Predictions of a model fitted to DFT for known or invented materials

tetragonal HfTi<sub>3</sub>Zn<sub>4</sub>Ni (space group P4/nmm) | ML-r²SCAN | formation energy from the elements -0.25 eV atom⁻¹
a-SiO<sub>2</sub>/a-HfO<sub>2</sub> heterostructure with a ternary oxide interlayer of 75 cation% Ba and 25 cation% Pa | ML-r²SCAN (remark: a learned potential made the glass; this method failed a lab check; the HfO2 is largely crystalline) | ΔV<sub>th</sub> -1.038 V
β-Al<sub>0.25</sub>Ga<sub>1.75</sub>O<sub>3</sub>/β-Ga<sub>2</sub>O<sub>3</sub> on a (−201) β-Al<sub>1.25</sub>Ga<sub>0.75</sub>O<sub>3</sub> substrate | an ML model of a dielectric-dependent hybrid + SOC (remark: this method failed a lab check) | conduction band lineup (second layer measured from the first layer) -0.19 eV
monolayer GaS on Y(0001) | ML-r2SCAN+rVV10 | work of adhesion W<sub>adh</sub> for rigid separation 5.50 J/m²
rhombohedral AgPtO<sub>3</sub> (space group R-3) | ML-r²SCAN | predicted bandgap 0.00 eV
tetragonal Cu<sub>2</sub>AlBTe<sub>4</sub> (space group I-4) | ML-r²SCAN | formation energy from the elements -0.15 eV atom⁻¹
rhombohedral ZnTiWO<sub>6</sub> (space group R3) | ML-r²SCAN (remark: without LO-TO splitting) | ω<sub>max</sub>(Γ) 888 cm⁻¹
rhombohedral Sr<sub>3</sub>Nb<sub>2</sub>Cd<sub>3</sub>As<sub>6</sub>O<sub>26</sub> (space group R3) | ML-r²SCAN | hole effective mass m<sub>h</sub>* 10.1 m0